Surrogate-model predictions

At the estimated r2SCAN+rVV10 level, the MnAs(101̄0)/SiGe(110) interface (remark: this method failed a lab check: work of separation) shows an ideal work of separation (W_sep) of 2.04 J/m^2.
According to estimated r2SCAN+rVV10, P6/mmm YSi2(10-11) on Immm K2PtS2(011) (remark: this method failed a lab check: work of separation) has an ideal work of separation (W_sep) of 0.42 J/m^2.
According to estimated r2SCAN+rVV10, the Sr₂Ru₃O₁₀(100)/CoSi₂(111) interface has an ideal work of separation (W_sep) of 2.24 J/m^2.
At the estimated r2SCAN+rVV10 level, P-43m Cu3VSe4(100) on Fd-3m Si(100) shows an ideal work of separation (W_sep) of 0.94 J/m^2.
According to estimated r2SCAN+rVV10, the TiTe₂(0001)/Lu(101̄0) interface has an ideal work of separation (W_sep) of 1.98 J/m^2.
According to estimated r2SCAN+rVV10, the NaCl(100)/K₂O(111) interface has an ideal work of separation (W_sep) of 0.26 J/m^2.
According to estimated r2SCAN+rVV10, the Pb(001)/Nb-terminated NbB₂(0001) interface (remark: this method has passed no lab check, and failed one on pairs that react) has a separation work of 2.63 J/m^2.
At the estimated r2SCAN+rVV10 level, the Ge(110)/PbBi₂S₄(001) interface shows an ideal work of separation (W_sep) of 1.31 J/m^2.